Please note that all values here are machine-learned estimates of the indicated method's results, not actual calculations or measurements. Some random noise has been added.

Estimated HSE06 | lithium at the tungsten position adjacent to interstitial aluminum in 2H-WSe2 | binding energy (positive if they attract) (between neutral defects) | 3.09 eV
The E<sub>bind</sub> (energy cost of separating the pair) for neutral pair from neutral constituents obtained with estimated HSE06 for the La<sub>Ge</sub>–Se<sub>Ge</sub> center in α-Ge is 2.1 eV.
The estimated HSE06 pair binding energy (energy of the isolated neutral defects minus that of the neutral pair) for the first-neighbour pair formed by an added Mo atom on top of the layer and the Ta adatom in 1L-MoS2 is 0.7 eV.
[estimated r2SCAN+rVV10] The work of adhesion (energy per area to part the interface into relaxed surfaces, leaving the impurity where the energy is lower) for the TiN(001)-on-B-terminated Ta2B(001) interface carrying an amount of S equivalent to 0.09 ML (remark: this method has passed no lab check, and failed one on pairs that react) is 1.18 J m-2.
